formula, space group, method, elastic constant C11 [GPa]
F8TaY, "P422, tetragonal", ML-r2SCAN+rVV10, 105
IrMg2Pd, "Fm-3m, cubic", ML-DFT-r2SCAN, 187
B2Co3Ti2, "I4/mcm, tetragonal", ML-DFT-r2SCAN, 379
CaMg2Pt3, "P4/mmm, tetragonal", ML-DFT-r2SCAN, 148
La4Al6B3Ru6Au, P4/mmm, ML-DFT-r2SCAN, 251
Mg3Nd2O9Sr, "P-3m1, trigonal", ML-r2SCAN+U, 241
Pt3Sc8TlZn7Zr, "Pmmm, orthorhombic", ML-DFT-r2SCAN, 150
Mg3PdPt2, "P4/mmm, tetragonal", ML-DFT-r2SCAN, 212
Au3C6CoKN6, "P312, trigonal", ML-DFT-r2SCAN, 42
AsK, "I41/acd, tetragonal", ML-DFT-r2SCAN, 37
Sr10Ge6F, I-42m, ML-DFT-r2SCAN, 69
Al4LaSi2, "Cmmm, orthorhombic", ML-DFT-r2SCAN, 137
InSbSn3, "C2/m, monoclinic", ML-DFT-r2SCAN, 65
Au3Pd4Zn, "P4/mmm, tetragonal", ML-DFT-r2SCAN, 222
Hf2SbTh, "R3m, rhombohedral", ML-r2SCAN+rVV10, 159
AuCu3S2, "R-3m, rhombohedral", ML-DFT-r2SCAN, 69
Fe4Ga7Ge2Y3Zn, "C2/m, monoclinic", ML-DFT-r2SCAN, 171
GeIn2N4Sr, "Cmcm, orthorhombic", ML-DFT-r2SCAN, 257
AlPd2Tb2, "P4/mbm, tetragonal", ML-DFT-r2SCAN, 132
BaSe3Zr, "C2221, orthorhombic", ML-r2SCAN+rVV10, 87
Ba9Bi9La4Te2, "P63/mcm, hexagonal", ML-r2SCAN+rVV10, 62
YSnF7, P21/c, ML-DFT-r2SCAN, 97
Fe3InN, "Pm-3m, cubic", ML-DFT-r2SCAN, 279
BiRbS2, "R-3m, rhombohedral", ML-r2SCAN+rVV10, 86